Estimated by a model fitted to DFT

Li(110) on MgWO4(−111) (wolframite structure) by ML-estimated r2SCAN+rVV10 (remark: this method failed a lab check: a work of adhesion's change between two substrates) → interfacial cleavage energy 1.68 J/m2
P6<sub>3</sub>/mmc Be(0001)/P6<sub>3</sub>/mcm Hf<sub>5</sub>Ge<sub>3</sub>(0001) junction by ML-estimated r2SCAN+rVV10 → work of separation (WoS) 2.74 J/m2
Cmcm Fe3Al2Si4(001) on I-4 Zr3Te(101) by ML-estimated r2SCAN+rVV10 → work of separation (WoS) 3.47 J/m2
Fm-3m Pt(111)/Fm-3m RbCl(100) junction by ML-estimated r2SCAN+rVV10 (remark: this method failed a lab check: work of separation) → work of separation (WoS) 0.53 J/m2
Cmcm YSi(001)/P6/mmm NbB<sub>2</sub>(0001) junction by ML-estimated r2SCAN+rVV10 → work of separation (WoS) 3.22 J/m2
P2<sub>1</sub>3 RuSi(110)/P4<sub>2</sub>/mnm MgF<sub>2</sub>(110) junction by ML-estimated r2SCAN+rVV10 → work of separation (WoS) 0.59 J/m2
P6/mmm LaGa<sub>2</sub>(0001)/Pnnm Bi<sub>2</sub>O<sub>2</sub>S(110) junction by ML-estimated r2SCAN+rVV10 (remark: this method failed a lab check: work of separation) → work of separation (WoS) 2.76 J/m2
F-43m ZnTe(110)/R-3m GeSb<sub>2</sub>Te<sub>4</sub>(0001) junction by ML-estimated r2SCAN+rVV10 → work of separation (WoS) 0.2 J/m2